Surrogate-model predictions

Compound & Symmetry & Case & Functional & Remark & Result \\
\hline
zinc blende ZnS & - & vacancy-assisted diffusion of substitutional hafnium on zinc sites, charge state -2 & ML-predicted r²SCAN & - & migration barrier 1.62 eV \\
hafnon (HfSiO4) & - & nearest-neighbor Ag_{Si}–H_{i} pair & surrogate HSE06 & - & binding energy of the complex (E_F at the CBM, isolated defects minus complex) -0.75 eV \\
rutile TiO2 & P4_2/mnm & nearest-neighbor V_{O}–Be_{i} pair & ML-HSE06 & - & binding energy of the complex (neutral defects, isolated defects minus complex) 0.39 eV \\
InGaZnO4 & P2/m & nearest-neighbor Li_{Zn}–Nb_{In} pair, ordered mixed crystal & ML-estimated HSE06 & - & binding energy of the complex (E_F at midgap, isolated defects minus complex) 0.75 eV \\
diamond-cubic Si & - & interstitial arsenic diffusion, charge state 0 & surrogate r²SCAN & - & migration barrier 0.26 eV \\
3C-SiC & - & nearest-neighbor Cl_{C}–P_{Si} pair & estimated HSE06 & shallow levels aren't counted & (3+/2+) level's depth below the conduction band minimum 1.76 eV \\
monoclinic HfO2 & - & nearest-neighbor Lu_{Hf}–N_{O} pair & surrogate HSE06 & shallow levels aren't counted & (3+/2+) level relative to the valence band maximum 1.52 eV \\
zinc blende GaP & - & phosphorus self-interstitial paired with vanadium in an interstitial position & surrogate HSE06 & - & binding energy of the complex (P_{i}⁻ + vanadium_{i}⁰ ⇌ (P_{i}-vanadium_{i})⁻, isolated defects minus complex) 1.23 eV \\
C & Fd-3m & As migration by the interstitial mechanism, diamond-cubic, charge +1 & ML-estimated r²SCAN & - & migration barrier 4.52 eV \\
zinc blende BN & - & nearest-neighbor Mg_{B}–Y_{B} pair & surrogate HSE06 & - & binding energy of the complex (E_F at midgap, isolated defects minus complex) 0.04 eV \\
bulk 2H-WS2 & - & interstitial tantalum diffusion, charge state +1 & estimated r²SCAN & - & migration barrier 1.47 eV \\
CdTe & F-43m & N migration by the vacancy mechanism, zinc-blende, on Te's site, paired with a vacancy of Te, charge +3 & ML-HSE06 & - & migration barrier 1.29 eV \\
HfZrO4 & Pc & K on Hf's site next to interstitial O, an ordered alloy & ML-HSE06 & - & binding energy of the complex (E_F at midgap, isolated defects minus complex) 0.08 eV \\
2H-MoS2 & P6_3/mmc & nearest-neighbor Y_{Mo}–Li_{i} pair & ML-predicted HSE06 & - & binding energy of the complex (Y_{Mo}⁻ + Li_{i}⁺ ⇌ (Y_{Mo}-Li_{i})⁰, isolated defects minus complex) 0.49 eV \\
periclase (MgO) & - & nearest-neighbor B_{Mg}–F_{i} pair & estimated HSE06 & shallow levels aren't counted & (2+/+) level relative to the valence band maximum 0.35 eV \\
wurtzite GaN & P6_3mc & nearest-neighbor Na_{Ga}–H_{i} pair & ML-estimated HSE06 & - & binding energy of the complex (E_F at the CBM, isolated defects minus complex) 1.51 eV \\
theta-Al2O3 & C2/m & interstitial Cl next to interstitial H & surrogate HSE06 & - & binding energy of the complex (Cl_{i}⁰ + H_{i}⁺ ⇌ (Cl_{i}-H_{i})⁺, isolated defects minus complex) 0.47 eV \\
diamond-cubic Ge & - & interstitial cadmium diffusion, charge state +2 & ML-r²SCAN & - & migration barrier 0.44 eV \\
zinc blende GaSb & - & nearest-neighbor Cl_{Sb}–V_{Ga} pair & ML-HSE06 & - & binding energy of the complex (Cl_{Sb}²⁺ + V_{Ga}²⁻ ⇌ (Cl_{Sb}-V_{Ga})⁰, isolated defects minus complex) 1.8 eV \\
zinc blende GaAs & F-43m & nearest-neighbor As_{Ga}–Ge_{Ga} pair & ML-predicted HSE06 & - & binding energy of the complex (E_F at midgap, isolated defects minus complex) -0.1 eV \\
β-Si3N4 & - & nearest-neighbor Al_{Si}–Te_{N} pair & ML-predicted HSE06 & shallow levels aren't counted & (3+/2+) level relative to the valence band maximum 0.01 eV \\
bixbyite Y2O3 & - & interstitial boron diffusion, charge state +3 & estimated r²SCAN & - & migration barrier 1.89 eV \\
zinc-blende AlAs & F-43m & F on As's site next to interstitial Na & ML-HSE06 & - & binding energy of the complex (E_F at the CBM, isolated defects minus complex) 1.54 eV \\
alpha-quartz SiO2 & P3_221 & nearest-neighbor Ge_{Si}–N_{i} pair & estimated HSE06 & - & binding energy of the complex (E_F at the CBM, isolated defects minus complex) -0.25 eV \\